According to ML-r2SCAN, AlAc3Te6 [P21212] has an electronic part of the relative permittivity at the r²SCAN level of 8.
According to ML-HSE06, Rb3Te2S [P-62m] has a high-frequency dielectric constant ε_∞ of 3.7.
At the ML-r²SCAN0 level, Ga2YLaO6 [P-3m1] shows a high-frequency dielectric constant ε_∞ of 3.7.
At the ML-r2SCAN level, Y2H4S [R-3m] shows an electronic part of the relative permittivity at the r²SCAN level of 7.0.
According to ML-HSE06, TaSn2Ba3KO10 [P4/mmm] has a high-frequency dielectric constant ε_∞ of 3.9.
According to ML-HSE06, on the structure from r²SCAN+U, CaNi4O8 [R-3m] has a high-frequency dielectric constant ε_∞ of 5.8.
According to ML-r2SCAN, Ga2S3 [R-3m] has an electronic part of the relative permittivity at the r²SCAN level of 8.
According to ML-r2SCAN, AlAc3O6 [Ia-3] has an electronic part of the relative permittivity at the r²SCAN level of 3.9.
At the ML-r2SCAN level, AlLiRb2H6 [R-3m] shows a high-frequency dielectric constant ε_∞ of 3.2.
At the ML-r2SCAN level, CaK2P4O12 [I-4] shows an electronic part of the relative permittivity at the r²SCAN level of 2.4.
At the ML-HSE06 level, Sr2MgAs2 [Cmc21] shows a high-frequency dielectric constant ε_∞ of 7.3.
According to ML-HSE06, C18H8N2 [P21/c] has a high-frequency dielectric constant ε_∞ of 3.7.